This document contains no calculations or measurements, only machine-learned estimates of what each named method would give. Some random noise has been added.

Estimated r2SCAN | Ga occupying one Si site at the interface of Na on SiGe(110) (remark: an idealized interface) | solute segregation energy (energy with the dopant at its preferred interface site less that with it in the semiconductor) | -0.1 eV
Note that the estimated r2SCAN segregation energy (energy change on moving the dopant from inside the semiconductor to its most stable interface site) for one Nb atom in an interstitial position at the Re/SiGe(001) interface (remark: an idealized interface) is about -2.2 eV.
The value we adopt for the estimated r2SCAN energy of segregation (dopant at the optimal interface site minus dopant in the semiconductor) of interstitial Au at the plane of contact between CuSe2 (relaxed from COD 4105298) and Ge(111) (remark: an idealized interface) is -2.3 eV.
In this work, the interface segregation energy (lowest-energy interface site minus semiconductor bulk site) for an interface between Ir and Si(110) containing the S-on-Si substitution (remark: an idealized interface) at the estimated r2SCAN level is about -1.8 eV.
Modelling the Cr_i defect at the junction of W (bcc) and Ge(001) (remark: an idealized interface) with estimated r2SCAN, one finds that the best-site segregation energy (interface minus semiconductor interior) is -2.7 eV.
At the estimated r2SCAN level, the segregation energy (negative when the best interface site is more stable than a site inside the semiconductor) for one Zr atom in an interstitial position at the interface that Si(001) forms with PdGe (MnP type) (remark: an idealized interface) is about -2.1 eV.
The predicted dopant segregation energy (positive if the dopant prefers the semiconductor interior to every interface site) for the S_Ge substitutional defect at the Ge(001) face beneath a layer of LaS (remark: an idealized interface), using estimated r2SCAN, is about -2.3 eV.
The estimated r2SCAN number for the interfacial segregation energy of the Ni_i defect at the interface of PtSn4 (relaxed from COD 1522862) on SiGe(001) (remark: an idealized interface) is -0.8 eV.
Applied to an extra Zn atom between lattice sites where YGe (CrB type) meets Si(110) (remark: an idealized interface), estimated r2SCAN gives the interfacial segregation energy as -2.4 eV.
Estimated segregation energy (minimum dopant energy over interface sites minus its energy within the semiconductor) for an extra Sc atom between lattice sites at the junction of NiAs2 and Ge(001) (remark: an idealized interface) (estimated r2SCAN): -3.05 eV.
Turning to interstitial Zr at the Si(001) face beneath a layer of Bi (arsenic type) (remark: an idealized interface), the estimated r2SCAN interface segregation energy amounts to -0.8 eV.
